Rough figures, taken from calculations and perturbed at random.

With approximate HSE06, the migration barrier within the (0 0 1) plane for Si migration by the interstitial mechanism in WS2 (P63/mmc, bulk 2H, charge 0) is about 0.3 eV.
The approximate r2SCAN prediction for the migration barrier within the (0 0 1) plane of vacancy-mediated Li diffusion on the Be sublattice in wurtzite BeO (3- charge state) (remark: The guest and the vacancy have formal charges of one sign, so they may repel, and be kept together only by the definition) is 1.5 eV.
The short answer is that the approximate HSE06 ΔE_m for 3D migration for diffusion of interstitial F in wurtzite BeO (1+ charge state) (remark: At the highest saddle the closed shell isn't the lowest electronic state) is about 3.53 eV.
For Na migration by the interstitial mechanism in SiC (F-43m, 3C, charge +1), approximate HSE06 gives the ΔE_m for 3D migration as about 2.27 eV.
We report the approximate HSE06 migration barrier within the (0 0 1) plane for Ag migration by the interstitial mechanism in BN (P63/mmc, hexagonal, charge +1) as about 0.25 eV.
